Estimates from a network trained on simulations (not calculations):

With ML-r2SCAN, we obtain for LiCu2GaSi (I-4m2) a C12 of 53 GPa.

With ML-r2SCAN, we obtain for LaSc2Cr3 (P4/mmm) a C12 of 33 GPa.

With ML-r2SCAN+rVV10, we obtain for Y3SrSe2 (I4/mmm) a C12 of 45 GPa.

Calculations on Co2MnSnTe2Se2 (C2) with ML-r2SCAN+rVV10 yield a C12 of 35 GPa.

With ML-r2SCAN, we obtain for Hf9Mn6GaIr6 (C2/m) a C12 of 113 GPa.

Calculations on Ag4Sn3Te8 (P2/m) with ML-r2SCAN+rVV10 yield a C12 of 30 GPa.

With ML-r2SCAN, we obtain for AgIn12Bi3 (P4/mmm) a C12 of 40 GPa.

With ML-r2SCAN+rVV10, we obtain for NbMoInB2 (Pmmn) a C12 of 92 GPa.